Values estimated by a neural network for known or invented materials:

ML-HSE06 predicts that Gd4ReIrO10 [Pm] has a predicted band gap of 1.58 eV.
ML-HSE06 gives BaNi5In [R-3m] a predicted band gap of 0.00 eV.
ML-HSE06 predicts that CaAl2O5 [P6222] has a predicted band gap of 5.53 eV.
ML-HSE06 gives RaCo2O4 [P6322] a predicted band gap of 3.29 eV.
ML-DD-RSH-CAM with spin-orbit coupling gives Ba8Sr8Ti15SiO48 [I4mm] a predicted band gap of 4.22 eV.
ML-HSE06+D3 gives Th2HfTe6 [R-3] a predicted band gap of 1.41 eV.
ML-HSE06 gives Cs4VBiS3 [R3m] a predicted band gap of 1.76 eV.
ML-HSE06 predicts that KLi2CeSb2 [P-3m1] has a predicted band gap of 1.22 eV.
ML-HSE06 gives RaMg2Mn2(CN2)5 [P-1] a predicted band gap of 3.86 eV.
ML-HSE06 predicts that Y4Nb4WCN7 [P-4] has a predicted band gap of 0.00 eV.
ML-HSE06 gives CsAlS2 [C2/c] a predicted band gap of 4.65 eV.
ML-HSE06 predicts that YThTe3 [Cmcm] has a predicted band gap of 0.00 eV.
ML-DD-r2SCANH with spin-orbit coupling predicts that Rb2MgWO2(AsO4)2 [Pbca] has a predicted band gap of 6.99 eV.
ML-HSE06 gives ZnGa2Te3Se [P1] a predicted band gap of 1.89 eV.
ML-HSE06 gives AgScPo2 [R3m] a predicted band gap of 0.74 eV.
ML-HSE06 gives K5Na3Bi2Mo4O19 [P1] a predicted band gap of 4.70 eV.
ML-HSE06 gives LiAgGa2Te4 [I-42m] a predicted band gap of 1.17 eV.
ML-HSE06 predicts that KMgPO4·6H2O [P21] has a predicted band gap of 6.74 eV.
ML-HSE06 predicts that SrNb2CrTe7 [Pm] has a predicted band gap of 0.00 eV.
ML-HSE06 predicts that MgMoC2 [I-42d] has a predicted band gap of 0.42 eV.
ML-HSE06 predicts that Fr8Zn3Sc4TiF28 [Pm] has a predicted band gap of 2.75 eV.
ML-HSE06 predicts that SrPt2O5 [P42/mnm] has a predicted band gap of 1.69 eV.
ML-DD-r2SCANH with spin-orbit coupling predicts that Rb2ReN3 [Cmcm] has a predicted band gap of 2.24 eV.
ML-HSE06 predicts that Ra2PdO3 [Immm] has a predicted band gap of 1.49 eV.